Surrogate-model predictions

{"compound": "La(111) bonded to IrO2(101)", "method": "ML-estimated r2SCAN+rVV10", "remark": "this method has passed no lab check, and failed one on pairs that react", "work of separation [J/m²]": 5.14}
{"compound": "rhombohedral CdCN2(01-12) on top of tetragonal ZrO2(001)", "method": "ML-estimated r2SCAN+rVV10", "work of separation [J/m²]": 1.1}
{"compound": "fcc Pd(110) on top of orthorhombic Pt2Ge3(201)", "method": "ML-estimated r2SCAN+rVV10", "work of separation [J/m²]": 3.86}
{"compound": "orthorhombic Pd3Te2(010) on top of orthorhombic CaZrO3(100)", "method": "ML-estimated r2SCAN+rVV10", "remark": "this method failed a lab check: work of separation", "work of separation [J/m²]": 1.03}
{"compound": "Pd(111) on TiAl-ended Ti3AlN(001) (antiperovskite structure)", "method": "ML-estimated r2SCAN+rVV10", "remark": "this method has passed no lab check, and failed one on pairs that react", "work of separation [J/m²]": 4.57}
{"compound": "cubic Pd3Sn(111) on top of AuCu3-type TmIn3(111)", "method": "ML-estimated r2SCAN+rVV10", "work of separation [J/m²]": 2.43}
{"compound": "tetragonal CuAl2(110) on top of InSe(0001) [P63/mmc]", "method": "ML-estimated r2SCAN+rVV10", "remark": "this method failed a lab check: work of separation", "work of separation [J/m²]": 0.47}
{"compound": "α2-Ti3Al(0001) on top of monoclinic MnPS3(001)", "method": "ML-estimated r2SCAN+rVV10", "remark": "this method failed a lab check: work of separation", "work of separation [J/m²]": 2.69}
{"compound": "Fe(110) on TaB(101) (CrB structure)", "method": "ML-estimated r2SCAN+rVV10", "remark": "this method has passed no lab check, and failed one on pairs that react", "work of separation [J/m²]": 4.23}
{"compound": "1T-PtTe2(0001) on top of tetragonal CdSnP2(110)", "method": "ML-estimated r2SCAN+rVV10", "remark": "this method failed a lab check: work of separation", "work of separation [J/m²]": 0.42}
{"compound": "Cmcm YSi(010) on P-4m2 Ga2AsP(100) [zincblende (110)]", "method": "ML-estimated r2SCAN+rVV10", "remark": "this method failed a lab check: work of separation", "work of separation [J/m²]": 1.57}
{"compound": "zinc-blende AlSb(110) on top of cation-ordered rock-salt Li3NbO4(110)", "method": "ML-estimated r2SCAN+rVV10", "work of separation [J/m²]": 0.67}
{"compound": "rhombohedral KTbS2(0001) on top of trigonal SrSb2O6(10-11)", "method": "ML-estimated r2SCAN+rVV10", "work of separation [J/m²]": 0.39}
{"compound": "tetragonal InGaAs2(100) [zincblende (110)] on top of SiO2(100) [I-42d]", "method": "ML-estimated r2SCAN+rVV10", "work of separation [J/m²]": 1.09}
{"compound": "hexagonal BaAgSb(10-10) on top of orthorhombic CsCuO(100)", "method": "ML-estimated r2SCAN+rVV10", "work of separation [J/m²]": 0.68}
{"compound": "I-42d CuAlSe2(103) on R-3m B6O(01-12)", "method": "ML-estimated r2SCAN+rVV10", "work of separation [J/m²]": 1.53}
{"compound": "Ir(001) bonded to KBr(001)", "method": "ML-estimated r2SCAN+rVV10", "remark": "this method failed a lab check: a work of adhesion's change between two substrates", "work of separation [J/m²]": 0.58}
{"compound": "Pmmn CuTe(001) on I4/mmm Bi2O2Se(112)", "method": "ML-estimated r2SCAN+rVV10", "remark": "this method failed a lab check: work of separation", "work of separation [J/m²]": 0.38}
{"compound": "cubic Tl2PtCl6(110) on top of cubic Li2AgSb(100)", "method": "ML-estimated r2SCAN+rVV10", "work of separation [J/m²]": 1.14}
{"compound": "fcc Cu(100) on top of hcp Os(10-11)", "method": "ML-estimated r2SCAN+rVV10", "work of separation [J/m²]": 4.42}
{"compound": "orthorhombic SrNbO3(100) on top of tetragonal SmSF(001)", "method": "ML-estimated r2SCAN+rVV10", "remark": "this method failed a lab check: work of separation", "work of separation [J/m²]": 1.51}
{"compound": "tetragonal AlInAs2(100) [zincblende (110)] on top of γ-Sr2GeSe4(100)", "method": "ML-estimated r2SCAN+rVV10", "work of separation [J/m²]": 0.6}
{"compound": "cubic TiNiSn(110) on top of tetragonal LaOF(001)", "method": "ML-estimated r2SCAN+rVV10", "work of separation [J/m²]": 1.48}
{"compound": "cubic ZrRh3(100) on top of cubic TbHg(100)", "method": "ML-estimated r2SCAN+rVV10", "work of separation [J/m²]": 4.05}